Estimates, from a fitted model

Columns: ML-estimated heat conductivity [W/(m K)]; ML-estimated Young's modulus [GPa]; ML-estimated bulk modulus B [GPa]; ML-estimated shear modulus [GPa]
Li2Cr12P7, 4.43, 187, 126, 77
Fe2O, 10.8, 120, 129, 43.5
Lu0.03Tb0.97ScO3, 2.42, 227, 178, 90
ZnS0.1Se0.9, 6.3, 77, 66, 29.2
SrTi0.5Sn0.5O3, 4.41, 233, 157, 93
K6CdP2SnSb2, 0.73, 26.6, 20.3, 10.6
SrFPbErS3, 1.06, 81, 59, 32.4
Ag7VS6, 0.328, 35.5, 51, 13.0
GeC (#186), 443, 362, 197, 162
GeC5BrO5, 3.07, 14.7, 11.0, 5.9
NiGe4AsSe12, 1.22, 34.7, 24.6, 13.5
Zn0.2Mn0.8Se, 3.38, 40.9, 49.4, 15.3
NiCF3, 3.74, 79, 53, 32.1
Dy2Ho6Zn3Te12S3, 0.83, 58, 45.7, 23.1
Ti8Si7Sn, 9.6, 237, 139, 95
Ca4ErLu3S10 (#8), 1.79, 85, 62, 33.8
Ca3InSb3, 1.32, 56, 39.2, 22.5
TeBr, 1.02, 21.0, 15.7, 8.2
HgPdS2, 2.49, 43.3, 39.8, 16.3
BaSr2O3, 2.73, 123, 84, 48.7
Ba3Nd2Lu2Ir2O13, 1.75, 151, 136, 57
Ca1.008Mg0.984Fe0.005Mn0.0006Pb0.0024C2O6, 5.6, 117, 98, 46.7
MoCl6, 1.47, 17.5, 11.3, 6.8
Tb2CdGe2, 13.8, 129, 81, 52